Output of a DFT surrogate for possibly hypothetical materials:

| crystal | functional | remark | threshold-voltage change (ΔV_TH) [V] |
|---|---|---|---|
| amorphous SiO2–HfO2 dielectric stack incorporating a layer of C–Mg–O with cation fractions of 75% C and 25% Mg | ML-r²SCAN | a learned potential made the glass; this method failed a lab check; the HfO2 is largely crystalline | -0.544 |
| amorphous SiO2–HfO2 dielectric stack incorporating a layer of Ho–Zr–O with cation fractions of 75% Ho and 25% Zr | ML-r²SCAN | a learned potential made the glass; this method failed a lab check; the HfO2 is largely crystalline | -0.278 |
| amorphous SiO2–HfO2 dielectric stack incorporating a layer of Ge–Sc–O with cation fractions of 75% Ge and 25% Sc | ML-r²SCAN | a learned potential made the glass; this method failed a lab check; the HfO2 is largely crystalline | -0.074 |
| amorphous SiO2–HfO2 dielectric stack incorporating a layer of Li–Y–O with cation fractions of 50% Li and 50% Y | ML-r²SCAN | a learned potential made the glass; this method failed a lab check; the HfO2 is largely crystalline | -0.668 |